A fitted model's guesses for real and hypothetical materials (not calculations).

Calculations on NaSb (sodium antimonide) (P212121) with ML-r²SCAN+rVV10 yield an elastic modulus c66 of 12.7 GPa.